Rough figures, taken from calculations and perturbed at random

According to approximate HSE06, a Ca atom occupying an In site in bixbyite In2O3 in Ia-3 (remark: the host may rearrange around Ca_In(+1)) has a transition level above valence band (+1/0) of -0.14 eV.